Crystal	Space group	Case	Functional	Formation energy [eV]
K2LaRu3Cl3	Pmmm, No. 47	neutral ruthenium vacancy, Ru-rich	ML-DFT-r2SCAN	0.70
MgZn2-type BaMg2	-	neutral magnesium vacancy, Mg-rich	ML-DFT-r2SCAN	0.89
Zr2BeSi	Amm2, No. 38	neutral silicon vacancy, Si-rich	ML-DFT-r2SCAN	3.88
FeRh10B3	Fm-3m, No. 225	neutral boron vacancy, B-rich	ML-DFT-r2SCAN	1.77